Output of a DFT surrogate for materials that may not exist (not calculations).

When Ta<sub>0.53</sub>Hf<sub>0.47</sub>O<sub>2.265</sub> glass is calculated with ML-r²SCAN+rVV10 (remark: a learned potential made the glass), the mass density (ρ) is 8.5 g cm⁻³.